1. Sr3PrV2O9 in P63/m: ML-r²SCAN E(VB) − E(VB−1) in the spin channel of the valence-band maximum 0.000 eV